Formula  Symmetry  System  Method  Remark  Result
Pm-3n Mo3Ge (110)/I4/mcm SrS2 (100) interface  -  -  ML-r2SCAN+rVV10  this method failed a lab check  W_sep 2.95 J m⁻²
BiScO3/SrHfO3 grown on AgTaO3(001)  -  -  an ML model of a dielectric-dependent hybrid with spin–orbit coupling  this method failed a lab check  valence-band edge of BiScO3 above that of SrHfO3 1.31 eV
film of P63/mmc Nb4AlC3 (0001) on P-3m1 La2O2S (01-11)  -  -  ML-r2SCAN+rVV10 with HSE06 band edges  this method failed a lab check  electron Schottky barrier 0.75 eV
I-42d CuGaSe2 (101)/I-42d CuInSe2 (110) heterojunction  -  -  ML-r2SCAN+rVV10 with HSE06 band edges  -  valence-band edge of CuGaSe2 above that of CuInSe2 -0.03 eV
PbHfO3/SrZr0.25Sn0.75O3 grown on KTaO3(001)  -  -  an ML model of a dielectric-dependent hybrid with spin–orbit coupling  this method failed a lab check  conduction-band edge of SrZr0.25Sn0.75O3 above that of PbHfO3 1.15 eV
Sc7Pd3H8(11-20) slab  P63mc, #186  -  ML-r2SCAN meta-GGA  -  electron work function 3.23 eV
CTi2N4  R-3m, #166  -  ML-HSE06+D3  -  estimated energy band gap 2.05 eV
MgSiAs2  I-42d, #122  -  ML-HSE06 hybrid DFT  -  estimated energy band gap 1.77 eV
La2Cu2Fe  C2/c  (100) surface  ML-r2SCAN meta-GGA  -  surface energy per unit area 0.93 J m⁻²
Mn2B3  Cmcm, #63  -  ML-DFT (PBEsol)  -  resistivity ρ at 300 K 39.9 μΩ cm
BaNiAsO4·H2O(100) slab  Pmn21, #31  from the bulk band edges  ML-r2SCAN+U  -  valence band maximum below the vacuum level 5.75 eV
MgS  R3m, #160  point defect C(S)  ML-r2SCAN with HSE06 band edges  further charges may be stable  transition level ε(0/-) measured from the VBM 2.49 eV
La3YPt8(11-20) slab  R3m, #160  -  ML-r2SCAN meta-GGA  -  surface energy per unit area 1.41 J m⁻²
EuNi12Sn3Mo  Im-3, #204  -  ML-r2SCAN meta-GGA  -  shear modulus 70 GPa
Y2Al5Ir4Pt6Rh  I4/mmm, #139  -  ML-r2SCAN+D4  -  shear modulus 93 GPa
NbCoSb(210) slab  Pnma, #62  -  ML-r2SCAN meta-GGA  -  electron work function 4.36 eV
P-31m PbSb2O6 (10-11)/P41212 SiO2 (001) heterojunction  -  -  ML-r2SCAN+rVV10 with HSE06 band edges  -  valence-band edge of PbSb2O6 above that of SiO2 1.51 eV
VTe2/1L MoSe2 junction  -  -  ML-r2SCAN+rVV10  -  unrelaxed W_sep 0.30 J m⁻²
Sm3PaO7  P21/c, #14  temperature: 300  ML-r2SCAN meta-GGA  -  isotope-pure κ_ph at T = 300 K, averaged over directions (BTE, r2SCAN) 2.78 W m⁻¹ K⁻¹
Li2BaCl4  I422, #97  point defect V(Cl), at the defect's most favorable μ limit  ML-r2SCAN with HSE06 band edges  further charges may be stable  E_form (E_F at midgap) -0.37 eV
ZrO2  Pca21  C on O's site  ML-r2SCAN with HSE06 band edges  further charges may be stable  transition level ε(0/-) measured from the VBM 3.08 eV
BaLa2NiO5(101) slab  I4/mcm, #140  -  ML-r2SCAN meta-GGA  -  valence band maximum below the vacuum level 3.91 eV
Cs6CdSe4  P63mc  -  ML-r2SCAN meta-GGA  without LO-TO splitting  ω_max(Γ) 158 1/cm
amorphous Ti0.7Er0.3O1.7 on 4H-SiC  -  -  ML-r2SCAN with hybrid band edges  a learned potential made the glass; this method failed a lab check; 4f levels left out  conduction band offset (barrier for electrons) -0.38 eV